Q: What does ML-HSE06 + spin-orbit coupling give for In0.75Ga0.25As/Al0.25Ga0.75As0.5P0.5 on GaSb(001) (remark: this method failed a lab check)?
A: The ΔEc (Al₀.₂₅Ga₀.₇₅As₀.₅P₀.₅ relative to In₀.₇₅Ga₀.₂₅As) is 0.53 eV.

Task: estimate the ML-r²SCAN result for Mg2Ni2Ge (Immm).
Answer: shear modulus G 47.3 GPa